Surrogate-model predictions (not simulated directly)

| Formula | Space group | System | Functional | Remark | Formation energy with Fermi level at valence band top (charge -1) [eV] |
|---|---|---|---|---|---|
| CaCdSiSe4 | Ama2 | interstitial H, in the growth that favours it most | ML-r2SCAN+rVV10 with HSE06 band edges | further charges may be stable | 3.43 |
| tungsten disulfide | #194 | Bi_S center, growth conditions giving the lowest defect formation energy | ML-r2SCAN+rVV10 with HSE06 band edges | further charges may be stable | 2.25 |